These calculated values have been blurred a little, so none is exact.

Density functional theory with approximate r2SCAN (Ansatz, on a learned potential's structure, mesh ang: 32) puts the energy of segregation per defect for a Σ3(111) grain boundary in Mo with C in hole 2, in a 2-fold cell at -2.37 eV.
For a (21-30) boundary between ruthenium grains with O inserted in cavity 1 and C in cavity 2, approximate r2SCAN (Ansatz, on a learned potential's structure, mesh ang: 32) gives the energy of segregation per defect as about -1.43 eV.
The approximate HSE06 (VASP, on a learned potential's structure, coarse mesh) result for the energy of segregation per defect of a Σ11(113) GB in Rh with interstitial O at site 1 is about -0.62 eV.
According to approximate r2SCAN (Ansatz, on a learned potential's structure, mesh ang: 24), the energy of segregation per defect for a Σ19(116) boundary in tungsten with chlorine replacing the host atom at the spacious site equals -3.43 eV.
Based on approximate HSE06 (Ansatz, on a learned potential's structure, coarse mesh), the energy of segregation per defect for the Mo Σ5(310) GB with two S interstitials (sites 1 and 3) is estimated at -2.55 eV.
Approximate r2SCAN (VASP, on a learned potential's structure, cutoff ev: 450, mesh ang: 32, semicore: True) puts the energy of segregation per defect for a Σ19(331) grain boundary in Rh, second form, with H in hole 2 and O for its tight atom, in a 3-fold cell at -0.25 eV.
Note on the Rh Σ19(331) grain boundary co-doped with H in interstitial position 2 and Si on the tight Rh site: energy of segregation per defect with approximate r2SCAN (Ansatz, on a learned potential's structure, coarse mesh) is -0.15 eV.
Note on a Σ11(113) grain boundary in iridium with sulfur replacing the host atom at the most spacious site: energy of segregation per defect with approximate r2SCAN (VASP, on a learned potential's structure, mesh ang: 32) is about -1.27 eV.
Question: For a Σ27(115) grain boundary in Cu with S at interstitial site 1, what is the energy of segregation per defect in approximate DFT (r2SCAN)? Answer: about -0.52 eV.
When the oxygen-decorated Σ5(210) grain boundary of copper (solute in interstice 1, 2-fold supercell) is treated with approximate DFT (r2SCAN), the energy of segregation per defect is about -0.74 eV.
For the energy of segregation per defect for a Σ5(310) W GB with S_W at the compressed site, the approximate DFT (r2SCAN) value is about -3.9 eV.
Q: What is the approximate r2SCAN (Ansatz, on a learned potential's structure, mesh ang: 32) energy of segregation per defect for the O-doped Cu Σ17(410) grain boundary (spacious substitutional site)? A: -1.31 eV.
For reference, the approximate DFT (r2SCAN) energy of segregation per defect for a Σ11(332) GB in W with interstitial O at site 3 is -3.66 eV.
Result for a Σ3 twist (110) grain boundary in Cu, second form, with S in hole 3 and its tight atom taken out, approximate DFT (r2SCAN) level, energy of segregation per defect: about -0.50 eV.
